{"formula": "BaCuInF7(010) surface", "sg": "C2/c", "case": "from the bulk band edges", "xc": "ML-HSE06", "EA [eV]": 4.1}
{"formula": "SrYCuSe3(011) surface", "sg": "Cmcm", "case": "from the bulk band edges", "xc": "ML-HSE06", "EA [eV]": 4.0}
{"formula": "Ba2PdSe3(101) surface", "sg": "Immm", "case": "from the bulk band edges", "xc": "ML-HSE06", "EA [eV]": 3.3}
{"formula": "BeZnGe2As4(110) surface", "sg": "I-4", "case": "from the bulk band edges", "xc": "ML-HSE06", "EA [eV]": 4.0}
{"formula": "Ba6SrZr(BO3)6(11-20) surface", "sg": "R-3", "case": "from the bulk band edges", "xc": "ML-HSE06", "EA [eV]": -1.2}
{"formula": "Na2TmWO4(PO4)", "sg": "Ibca", "case": "(111) surface, from the bulk band edges", "xc": "ML-r²SCAN", "remark": "4f levels left out", "EA [eV]": 1.5}
{"formula": "Dy2O2(O2)", "sg": "C2/m", "case": "(31-1) surface, from the bulk band edges", "xc": "ML-HSE06", "remark": "4f levels left out", "EA [eV]": 0.9}
{"formula": "In2CrTiF8(-111) surface", "sg": "P-1", "case": "from the bulk band edges", "xc": "ML-r2SCAN+U+rVV10", "EA [eV]": 3.5}
{"formula": "BaP4Te2", "sg": "Pnma", "case": "(100) surface, from the bulk band edges", "xc": "ML-HSE06", "EA [eV]": 3.3}
{"formula": "LiTb2RuO6(001) surface", "sg": "P21/c", "case": "from the bulk band edges", "xc": "ML-HSE06", "remark": "4f levels left out", "EA [eV]": 3.0}
{"formula": "CaCu2O4(001) surface", "sg": "Pmna", "case": "from the bulk band edges", "xc": "ML-HSE06", "EA [eV]": 5.6}
{"formula": "Na3CrN3(10-11) surface", "sg": "R3m", "case": "from the bulk band edges", "xc": "ML-r²SCAN", "EA [eV]": 1.4}
{"formula": "Ba2NpO2N2(107) surface", "sg": "I4/mmm", "case": "from the bulk band edges", "xc": "ML-HSE06", "EA [eV]": 1.7}
{"formula": "BaSr3Ti4O12(110) surface", "sg": "I4mm", "case": "from the bulk band edges", "xc": "ML-r²SCAN", "EA [eV]": 3.9}
{"formula": "Ge3Br8(10-1) surface", "sg": "C2", "case": "from the bulk band edges", "xc": "ML-r2SCAN+rVV10", "EA [eV]": 3.9}
{"formula": "beta-CaP2O6(100) surface", "case": "from the bulk band edges", "xc": "ML-r²SCAN", "EA [eV]": 2.2}